Approximate values: calculated results with some random noise added.

The value we adopt for the approximate HSE06 (-1/0) defect level below the bottom of the conduction band of the Ta_{Zr}–La_{Zr} center in monoclinic zirconium(IV) oxide (No. 14) is about 0.26 eV.
For reference, the approximate HSE06 (-4/-2) defect level below the bottom of the conduction band for the Mg_{Al}–C_{Al} center in α-aluminum(III) oxide (No. 167) (remark: C_Al–Mg_Al(-4) has rearranged away from the named sites; the host may rearrange around C_Al–Mg_Al(-4); C_Al–Mg_Al(-4) may not be converged) is 1.64 eV.
The table lists the approximate HSE06 (+1/+2) defect level below the bottom of the conduction band for the N_{i}–In_{Ga} center in GaN (gallium mononitride) as 2.81 eV.
We report the approximate HSE06 (-1/0) defect level below the bottom of the conduction band for the Cu_{i}–Zn_{Si} center in Si (elemental silicon) as 0.82 eV.
The approximate HSE06 functional places the (-2/-1) defect level below the bottom of the conduction band for the V_{Si}–V_{O} center in low quartz (silicon(IV) oxide) (remark: v_O–v_Si(-2) may not be converged) at 3.4 eV.
In approximate HSE06, the (-1/0) defect level below the bottom of the conduction band associated with the V_{Si}–Te_{Si} center in Si (elemental silicon) is -0.04 eV.
According to approximate HSE06, the (+1/+2) defect level below the bottom of the conduction band for Sr on Hf's site next to interstitial H in HfZrO4 (Pc, an ordered alloy) (remark: the host may rearrange around Sr_Hf–H_i(+2); the host may rearrange around Sr_Hf–H_i(+1)) equals about 4.8 eV.
In approximate HSE06, the (+1/+4) defect level below the bottom of the conduction band associated with the N_{O}–Al_{Ti} center in anatase titanium(IV) oxide is 1.51 eV.
Q: What is the approximate HSE06 (+1/+2) defect level below the bottom of the conduction band for C on Ga's site next to In on Ga's site in wurtzite GaN (P63mc)? A: 2.41 eV.
In this work, the (+3/+4) defect level below the bottom of the conduction band for the N_{O}–Ga_{Sn} center in rutile tin(IV) oxide (remark: Ga_Sn–N_O(+4) may not be converged; Ga_Sn–N_O(+3) has rearranged away from the named sites) at the approximate HSE06 level is 1.3 eV.
